| crystal | symmetry | functional | mean electron effective mass [electron masses] |
|---|---|---|---|
| rhombohedral Rb2Ge2Se5 | R3, No. 146 | ML-HSE06 with spin-orbit coupling where it matters, over all directions | 0.70 |